Machine-learning estimates for materials that may not exist:

hexagonal titanium monophosphide (P6̄m2, #187), (101̄0)-oriented surface by ML-r²SCAN → surface energy per unit area 1.54 J/m²
orthorhombic HfO₅Mo (Pnma, #62), (0 1 1)-oriented surface by ML-r²SCAN → surface energy per unit area 0.62 J/m²
monoclinic Ga₅Cu₂Y₄ (P2/m, #10), (1 1 1)-oriented surface by ML-r²SCAN → surface energy per unit area 1.13 J/m²
AgCdDyPo3 (Cm), (201) surface by ML-r²SCAN → surface energy per unit area 0.25 J/m²
orthorhombic PtY₂ (Pnma, #62), (0 0 1)-oriented surface by ML-r²SCAN → surface energy per unit area 1.10 J/m²
C18H18Cl2O (P-1), (100) surface by ML-r²SCAN → surface energy per unit area 0.03 J/m²
tetragonal Ag₃SrGe (I4mm, #107), (2 1 1)-oriented surface by ML-r²SCAN → surface energy per unit area 0.77 J/m²
cubic Sn₄Ni₅Li₂P₁₀ (Fm3̄m, #225), (1 1 1)-oriented surface by ML-r²SCAN → surface energy per unit area 0.65 J/m²
hexagonal NbLi₅O₄ (P6₃/mmc, #194), (101̄0)-oriented surface by ML-r²SCAN → surface energy per unit area 0.92 J/m²
monoclinic Y₅C₂As₄ (C2/m, #12), (0 0 1)-oriented surface by ML-r²SCAN+rVV10 → surface energy per unit area 0.95 J/m²
tetragonal SnGe₂Si (I4̄2d, #122), (1 0 0)-oriented surface by ML-r²SCAN → surface energy per unit area 1.01 J/m²
BaCoTe3 (P-1), (001) surface by ML-r²SCAN → surface energy per unit area 0.23 J/m²